Task: estimate the ML-r2SCAN with hybrid band edges result for amorphous Tm0.6Al0.4O1.5 on InSb (remark: a learned potential made the glass; this method failed a lab check; 4f levels left out).
Answer: conduction band offset (Tm<sub>0.6</sub>Al<sub>0.4</sub>O<sub>1.5</sub> relative to InSb) 3.29 eV